V₅Cr₁₀B₆SeS₂(111) surface (space group No. 6)
functional: ML-r2SCAN
surface energy per unit area: 2.2 J m-2

CoBaV₂O₆ (space group No. 26)
functional: ML-r²SCAN+U
ΔHf: -2.5 eV per atom

melt-quenched amorphous Nb-Mg-O (cation ratio Nb:Mg = 65:35)
functional: ML-r²SCAN with HSE06's shift
remark: a learned potential made the glass; this method failed a lab check
predicted Tauc-plot optical bandgap: 4.3 eV

Ti₅Pt (space group No. 65)
functional: ML-r2SCAN
ΔHf: -0.4 eV per atom